Estimated by a model fitted to DFT

ML-hybrid DFT (HSE06) predicts that Bi on C's site next to F on Si's site in 4H-SiC [P63mc] has a binding energy of the complex for neutral defects (isolated defects minus complex) of 4.08 eV.

ML-estimated hybrid DFT (HSE06) predicts that the Nb_Al–Li_Al pair in rhombohedral perovskite LaAlO3 has a binding energy of the complex for neutral defects (isolated defects minus complex) of 7.29 eV.